crystal, space group, case, method, remark, result
"amorphous Ge–Sb–Se (38 at.% Ge, 38 at.% Sb and 24 at.% Se)", -, -, ML-r²SCAN+rVV10, a learned potential made the glass, energy of formation from the elements 0.02 eV/atom
monolayer MoSi2N4 on ZrC(100), -, -, ML-r²SCAN+rVV10, -, unrelaxed W_sep 0.39 J/m²
monoclinic Tc₂O₃(OH)₂, No. 12, -, ML-r²SCAN+U+rVV10, -, CBM effective mass 1.31 m_0
monoclinic Ca₈PtGe₁₅O₄₀(010), No. 8, -, ML-r2SCAN, -, E_surf 1.31 J/m²
orthorhombic Rb₂BeH₄(100), No. 62, from the bulk band edges, ML-r2SCAN, -, IP 4.68 eV
"amorphous Si-La-Al-O-N (cation ratio Si:La:Al = 55:33:12, N/(N+O) = 0.36)", -, -, an ML model of a learned potential, -, dens. 4.23 g/cm^3
trigonal Sc₆In₉C₁₀F₅, No. 143, -, ML-HSE06, -, estimated Eg 0.20 eV
bilayer SnBi₂Te₄, -, -, ML-r²SCAN+rVV10, this method failed a lab check, separation work 0.310 J/m²
tetragonal Cu₂SnO₃, No. 119, -, ML-HSE06, -, estimated Eg 0.28 eV
V6O11, P-1, (103) surface, ML-r²SCAN+U+rVV10, -, IP 5.47 eV
TiC4Zn10, I4/mmm, -, ML-r2SCAN, -, estimated Eg 0.00 eV
Li2Ag2TeS, Pnma, -, ML-r2SCAN, -, estimated Eg 1.35 eV
Ti3Cu on amorphous ZrO2 with 4.5 O/nm² between them, -, -, ML-r2SCAN, a learned potential made the glass, rigid work of separation 4.10 J/m²
GeSe monolayer/ZrSiSe interface, -, -, ML-r²SCAN+rVV10, -, unrelaxed W_sep 0.35 J/m²
monoclinic MoLi(014), No. 11, -, ML-PBEsol, -, E_surf 1.06 J/m²
orthorhombic Sc₂RhCu₃(112), No. 69, -, ML-r²SCAN+rVV10, -, electron work function 3.96 eV